Surrogate-model predictions

alpha-gallium nitride, pair made of tungsten incorporated on the gallium sublattice and lutetium incorporated on the gallium sublattice
functional: estimated HSE
pair binding energy (Lu(Ga)[0] + W(Ga)[+2] → (Lu(Ga)–W(Ga))[+2], positive means attraction): 0.16 eV

IGZO (InGaZnO4) (P2/m, monoclinic), pair made of a gallium monovacancy and rhenium incorporated on the gallium sublattice, ordered alloy structure
functional: ML-estimated HSE
pair binding energy (Re(Ga)[+3] + V(Ga)[0] → (Re(Ga)–V(Ga))[+3], positive means attraction): 1.6 eV